# Approximate values from a learned model for real and hypothetical materials (not first-principles results)

an ML model of the study of a defect (r2SCAN, against HSE06's band edges) run on GdMg3Sb2Te6I3 [P-1, No. 2], cobalt interstitial (Co_i) (remark: further charges may be stable) finished: formation energy of the defect with the Fermi level at mid-gap, under growth conditions that favour it = 1.59 eV
an ML model of the study of a defect (r2SCAN, against HSE06's band edges) run on BeSiAs2 [I-42d, No. 122], hydrogen interstitial (H_i) (remark: further charges may be stable) finished: formation energy of the defect with the Fermi level at mid-gap, under growth conditions that favour it = 2.16 eV